Rough figures, taken from calculations and perturbed at random.

The value we adopt for the approximate dielectric-dependent hybrid + spin-orbit coupling barrier height for electrons going from the first layer to the second layer of β-Al1.25In0.5Ga0.25O3/β-Al0.75In0.25GaO3 on β-Al0.75In0.25GaO3(001) is -0.03 eV.
Entry for In₀.₁₂₅Al₀.₆₈₇₅Ga₀.₁₈₇₅N/Ga₀.₁₈₇₅Al₀.₈₁₂₅N, strained to AlN (101̄0): approximate HSE06 + spin-orbit coupling barrier height for electrons going from the first layer to the second layer = 0.65 eV.
Based on approximate HSE06 + spin-orbit coupling, the barrier height for electrons going from the first layer to the second layer for Ga₀.₀₆₂₅In₀.₉₃₇₅P/Ga₀.₄₃₇₅In₀.₅₆₂₅As, strained to InP (001) is estimated at -0.45 eV.
For β-AlGa₀.₇₅In₀.₂₅O₃/β-AlGaO₃, strained to β-AlGaO₃ (2̄01), the barrier height for electrons going from the first layer to the second layer at the approximate dielectric-dependent hybrid + spin-orbit coupling level of theory is about 0.21 eV.
For a system consisting of β-Al₀.₇₅In₀.₅Ga₀.₇₅O₃/β-Ga₁.₇₅Al₀.₂₅O₃, strained to β-Al₀.₂₅Ga₁.₇₅O₃ (010), the approximate dielectric-dependent hybrid + spin-orbit coupling barrier height for electrons going from the first layer to the second layer is about 0.17 eV.
In the case of germanium/GaP₀.₅₆₂₅As₀.₄₃₇₅, strained to GaAs (110) (remark: this method failed a lab check: barrier for electrons), the barrier height for electrons going from the first layer to the second layer from approximate HSE06 + spin-orbit coupling is about -0.15 eV.
